Estimated by a model fitted to DFT

ML-predicted r²SCAN+rVV10 predicts that P213 CoSi(100) on P3121 IrGe4(0001) has a work of separation of 2.75 J/m².